Machine-learning estimates, not calculations

ML-estimated r²SCAN gives F interstitial migration in rutile TiO2 (singly negative) a migration barrier of 0.6 eV.
ML-predicted r²SCAN predicts that vacancy-mediated Cl diffusion on the O sublattice in hexagonal La2O3 (triply positive) has a migration barrier of 1.42 eV.